Machine-learning estimates, not calculations

## Pm-3m CoAl(111) on Fm-3m RbF(100)
ML-predicted r²SCAN+rVV10 results
remark: this method failed a lab check: work of separation
ideal work of separation: 0.54 J/m^2

## NiAl(110) on MgWO4(010) (wolframite structure)
ML-predicted r²SCAN+rVV10 results
remark: this method failed a lab check: a work of adhesion's change between two substrates
ideal work of separation: 0.72 J/m^2

## Cu(100) (Fm-3m) on Sc2S3(001) (Fddd)
ML-predicted r²SCAN+rVV10 results
remark: this method failed a lab check: work of separation
ideal work of separation: 1.3 J/m^2

## Ir(111) on MgF2(100) (rutile structure)
ML-predicted r²SCAN+rVV10 results
remark: this method failed a lab check: a work of adhesion's change between two substrates
ideal work of separation: 0.44 J/m^2

## SrSi6N8(110) (Imm2) on BiCuS2(001) (Pnma)
ML-predicted r²SCAN+rVV10 results
ideal work of separation: 1.38 J/m^2

## NiF2(101) (P42/mnm) on Cu2CdSiTe4(110) (I-42m)
ML-predicted r²SCAN+rVV10 results
ideal work of separation: 0.41 J/m^2

## ZrPtGe(100) (Pnma) on CuAl2(101) (I4/mcm)
ML-predicted r²SCAN+rVV10 results
ideal work of separation: 3.36 J/m^2

## KYS2(10-14) (R-3m) on Cs2HgO2(110) (I4/mmm)
ML-predicted r²SCAN+rVV10 results
ideal work of separation: 0.65 J/m^2